Within ML-r2SCAN, Pt3SeS2 (P42/mmc, no. 131) is found to have an effective mass of holes of 0.9 mₑ. Within ML-r2SCAN+rVV10, K2TeCl6 (Fm-3m, no. 225) is found to have an effective mass of holes of 1.7 mₑ.